Neural-network predictions for materials that may not exist (not calculations):

[ML-r²SCAN] barium magnesium iridium germanide Ba2Mg3IrGe4 (P-4m2): plasma frequency ωp = 4.1 eV
[ML-r²SCAN] lanthanum cobalt silicide LaCo2Si (Cmcm): plasma frequency ωp = 2.5 eV
[ML-r²SCAN] YMnAg2 intermetallic (P4/mmm): plasma frequency ωp = 4.5 eV
[ML-r2SCAN, from the Fermi surface] barium gold arsenide BaAuAs (P6_3/mmc): ⟨ωp⟩ = 0.8 eV
[ML-r²SCAN] V4B3C6 (P6_3/mmc): plasma frequency ωp = 3.2 eV
[ML-r²SCAN] MgTaIr2 intermetallic (Fm-3m): plasma frequency ωp = 4.9 eV
[ML-r²SCAN] Sc4Co2Rh (Cc): plasma frequency ωp = 1.5 eV
[ML-r²SCAN] NdPd2Ni9 intermetallic (R-3m): plasma frequency ωp = 3.6 eV
[ML-r2SCAN+rVV10] TeSe (I4/mmm): plasma frequency ωp = 9.1 eV
[ML-r²SCAN] La4Al5Ga5Pd8 intermetallic (C2): plasma frequency ωp = 3.2 eV
[ML-r²SCAN] Ca20La3Ag2 intermetallic (P2/m): plasma frequency ωp = 1.5 eV
[ML-r²SCAN] nickel copper germanide Ni6Cu5Ge (Cmmm): plasma frequency ωp = 4.7 eV
[ML-r²SCAN] Ta3Al6Fe3Mo4 intermetallic (P-4): plasma frequency ωp = 1.7 eV
[ML-r²SCAN] ZrOsAg intermetallic (P-62m): plasma frequency ωp = 3.4 eV
[ML-r²SCAN] Ca2Mg3In intermetallic (Fmmm): plasma frequency ωp = 4.2 eV
[ML-r²SCAN] magnesium zirconium vanadium sulfide MgZr2V3S9 (C2): plasma frequency ωp = 0.4 eV
[ML-r²SCAN] palladium antimonide Pd3Sb (Pmmn): plasma frequency ωp = 5.3 eV
[ML-r²SCAN] Nb28VWAu2 (Cmmm): plasma frequency ωp = 4.5 eV
[ML-r2SCAN+rVV10] KAu8Ga14 intermetallic (P-3m1): plasma frequency ωp = 5.0 eV
[ML-r²SCAN] Ca2PdIn4Ge3 (P-4m2): plasma frequency ωp = 3.6 eV
[ML-r²SCAN] Sc8B3Te4S (R-3m): plasma frequency ωp = 2.4 eV
[ML-r²SCAN] Ti12Sc2Y2Ge3N13 (P4/mmm): plasma frequency ωp = 3.3 eV
[ML-r²SCAN] SrAg2ZnAl (Imm2): plasma frequency ωp = 5.6 eV
[ML-r²SCAN] Ag5Zn2Y2 intermetallic (P-1): plasma frequency ωp = 4.1 eV
[ML-r²SCAN] CrMn3Co4 intermetallic (Fmmm): plasma frequency ωp = 3.1 eV
[ML-r²SCAN] Sr6IrSn (Amm2): plasma frequency ωp = 1.9 eV
[ML-r²SCAN] yttrium palladium boride Y2Pd3B2 (C2/m): plasma frequency ωp = 3.5 eV
[ML-r²SCAN] Ni3B2W6C4 (P312): plasma frequency ωp = 2.8 eV
[ML-r²SCAN] PdCu3Zn4YPr3 (Cmme): plasma frequency ωp = 3.3 eV
[ML-r²SCAN] ZrCrNi (C2/m): plasma frequency ωp = 2.4 eV
[ML-r²SCAN] Y3PdGa12 intermetallic (P4/mmm): plasma frequency ωp = 5.0 eV
[ML-r2SCAN, from the Fermi surface] palladium selenide Pd5Se4 (I4/m): ⟨ωp⟩ = 3.3 eV